# Estimates from a network trained on simulations for possibly hypothetical materials (not first-principles results)

lanthanum formate in R3m, no. 160
functional: ML-r2SCAN
absolute hydrostatic piezoelectric constant d_h: 2.02 pC/N

TlCr2CuMo2S8 in P1
functional: ML-r2SCAN and HSE06
absolute hydrostatic piezoelectric constant d_h: 3.70 pC/N

KBa₄(BO₃)₃ in Ama2, no. 40
functional: ML-r2SCAN
absolute hydrostatic piezoelectric constant d_h: 0.39 pC/N

RbNa₂Sn₃Sb₃ in P6₃mc, no. 186
functional: ML-r2SCAN+rVV10 and r2SCAN
absolute hydrostatic piezoelectric constant d_h: 1.52 pC/N

BiMgO2F in P4mm
functional: ML-r2SCAN and HSE06
absolute hydrostatic piezoelectric constant d_h: 23.81 pC/N

ordered Ag₃Ta₀.₅Nb₀.₅Se₄ in P4̄m2, no. 115
functional: ML-r2SCAN+rVV10 and r2SCAN
absolute hydrostatic piezoelectric constant d_h: 0.00 pC/N

ZnMgF4 in Cmc21
functional: ML-r2SCAN
absolute hydrostatic piezoelectric constant d_h: 0.99 pC/N

layered perovskite Ca₃Ti₂O₇
functional: ML-r2SCAN
absolute hydrostatic piezoelectric constant d_h: 13.59 pC/N

CsNdSiS4 in P212121
functional: ML-r2SCAN+rVV10 and r2SCAN
absolute hydrostatic piezoelectric constant d_h: 0.04 pC/N

HfSnTe₄ in Cmc2₁, no. 36
functional: ML-r2SCAN+rVV10 and r2SCAN
absolute hydrostatic piezoelectric constant d_h: 7.20 pC/N

Ag₂CdGeTeS₃ in Cm, no. 8
functional: ML-r2SCAN+rVV10 and r2SCAN
absolute hydrostatic piezoelectric constant d_h: 1.15 pC/N

Cs₄RaSn₃Se₉ in R3, no. 146
functional: ML-r2SCAN+rVV10 and r2SCAN
absolute hydrostatic piezoelectric constant d_h: 1.09 pC/N

RbSnBi in P63mc
functional: ML-r2SCAN+rVV10 and r2SCAN
absolute hydrostatic piezoelectric constant d_h: 3.47 pC/N

potassium ozonide in Imm2, no. 44
functional: ML-r2SCAN and HSE06
absolute hydrostatic piezoelectric constant d_h: 4.95 pC/N

palladium tetrafluoride in P2₁2₁2₁, no. 19
functional: ML-r2SCAN+rVV10 and r2SCAN
absolute hydrostatic piezoelectric constant d_h: 0.00 pC/N

BaCa₂Fe₂Si₄O₁₄ in P1, no. 1
functional: ML-r2SCAN+U and HSE06
absolute hydrostatic piezoelectric constant d_h: 5.06 pC/N

MoO(AsO₄) in Cc, no. 9
functional: ML-r2SCAN+U and HSE06
absolute hydrostatic piezoelectric constant d_h: 14.33 pC/N

Rb₆HgSe₄ in P6₃mc, no. 186
functional: ML-r2SCAN+rVV10 and r2SCAN
absolute hydrostatic piezoelectric constant d_h: 12.46 pC/N

Li₂CdSnSe₄ in I4̄2m, no. 121
functional: ML-r2SCAN+rVV10 and r2SCAN
absolute hydrostatic piezoelectric constant d_h: 0.01 pC/N

ScCrSi2O6 in P1
functional: ML-r2SCAN+U and HSE06
absolute hydrostatic piezoelectric constant d_h: 3.78 pC/N

W6SeS9O2 in P1
functional: ML-r2SCAN+rVV10 and r2SCAN
absolute hydrostatic piezoelectric constant d_h: 1.43 pC/N

Sn2SiSe5 in Cm
functional: ML-r2SCAN+rVV10 and r2SCAN
absolute hydrostatic piezoelectric constant d_h: 18.15 pC/N

gallium(III) telluride in I4̄2d, no. 122
functional: ML-r2SCAN+rVV10 and r2SCAN
absolute hydrostatic piezoelectric constant d_h: 0.27 pC/N

silicon monoselenide in Cmc2₁, no. 36
functional: ML-r2SCAN+rVV10 and r2SCAN
absolute hydrostatic piezoelectric constant d_h: 6.39 pC/N

Mn2O3S3 in Pm
functional: ML-r2SCAN+rVV10 and r2SCAN
absolute hydrostatic piezoelectric constant d_h: 5.52 pC/N

MnGeTeO₆ in P321, no. 150
functional: ML-r2SCAN+U and HSE06
absolute hydrostatic piezoelectric constant d_h: 0.00 pC/N

Ca₃MnO₄ in P4̄3m, no. 215
functional: ML-r2SCAN+rVV10 and r2SCAN
absolute hydrostatic piezoelectric constant d_h: 3.14 pC/N

ordered Ca₅MgZn₀.₅Hg₀.₅S₇ in I4̄2m, no. 121
functional: ML-r2SCAN+rVV10 and r2SCAN
absolute hydrostatic piezoelectric constant d_h: 0.76 pC/N

SrSeS₃ in Pna2₁, no. 33
functional: ML-r2SCAN+rVV10 and r2SCAN
absolute hydrostatic piezoelectric constant d_h: 3.91 pC/N

Mn₃VSe₄ in P4̄3m, no. 215
functional: ML-r2SCAN+U+rVV10 and HSE06
absolute hydrostatic piezoelectric constant d_h: 0.23 pC/N

RbI₃O₈ in P4̄, no. 81
functional: ML-r2SCAN
absolute hydrostatic piezoelectric constant d_h: 2.14 pC/N

Ba₂MgHfS₅ in Cmc2₁, no. 36
functional: ML-r2SCAN
absolute hydrostatic piezoelectric constant d_h: 8.54 pC/N